Rough figures, taken from calculations and perturbed at random

At the approximate HSE06 hybrid DFT level, Ba on Hf's site next to N on O's site in monoclinic HfO2 (P21/c) (remark: the host may rearrange around Ba_Hf(0)) shows a binding energy (positive if they attract) (Ba_Hf(0) + N_O(+2) → Ba_Hf–N_O(+2)) of 3.26 eV.
At the approximate HSE06 hybrid DFT level, nitrogen at a substitutional site next to indium at a substitutional site in c-silicon shows a binding energy (positive if they attract) (between neutral defects) of 1.7 eV.
At the approximate HSE06 hybrid DFT level, a silicon antisite on the hafnium site next to a silicon antisite on the hafnium site in zircon-type hafnium silicate shows a binding energy (positive if they attract) (Si_Hf(-1) + Si_Hf(-1) → Si_Hf–Si_Hf(-2)) of 3.2 eV.
At the approximate HSE06 hybrid DFT level, hafnium at the yttrium position next to fluorine at the oxygen position in cubic yttrium oxide (No. 206) shows a binding energy (positive if they attract) (F_O(+1) + Hf_Y(+1) → F_O–Hf_Y(+2)) of -0.44 eV.
According to approximate HSE06 hybrid DFT, an interstitial fluorine atom next to indium at a substitutional site in diamond-cubic germanium has a binding energy (positive if they attract) (In_Ge(-1) + F_i(-1) → In_Ge–F_i(-2)) of -0.33 eV.
According to approximate HSE06 hybrid DFT, F on O's site next to Y on Ge's site in α-quartz GeO2 (P3121) (remark: Y_Ge can rearrange into a lower defect) has a binding energy (positive if they attract) (F_O(+1) + Y_Ge(0) → F_O–Y_Ge(+1)) of 0.87 eV.
At the approximate HSE06 hybrid DFT level, strontium at the lanthanum position next to hafnium at the aluminum position in rhombohedral lanthanum aluminate (No. 167) shows a binding energy (positive if they attract) (between neutral defects) of 4.84 eV.
At the approximate HSE06 hybrid DFT level, tin at the gallium position next to an arsenic antisite on the gallium site in zinc-blende gallium arsenide shows a binding energy (positive if they attract) (Fermi level at mid-gap) of -0.22 eV.
According to approximate HSE06 hybrid DFT, an oxygen–lanthanum divacancy in hexagonal lanthanum oxide has a binding energy (positive if they attract) (v_La(-3) + v_O(0) → v_La–v_O(-3)) of -0.13 eV.
According to approximate HSE06 hybrid DFT, nitrogen at the oxygen position next to carbon at the oxygen position in cubic indium oxide (remark: C_O–N_O(+5) may not be converged; the host may rearrange around C_O(+4)) has a binding energy (positive if they attract) (C_O(+4) + N_O(+1) → C_O–N_O(+5)) of 3.42 eV.
At the approximate HSE06 hybrid DFT level, an interstitial nitrogen atom next to arsenic at the silicon position in 4H-silicon carbide (remark: N_i can rearrange into a lower defect) shows a binding energy (positive if they attract) (Fermi level at the conduction band's bottom) of 0.17 eV.
At the approximate HSE06 hybrid DFT level, oxygen at the nitrogen position next to germanium at the silicon position in beta-silicon nitride (No. 176) shows a binding energy (positive if they attract) (Ge_Si(0) + O_N(+1) → Ge_Si–O_N(+1)) of 0.56 eV.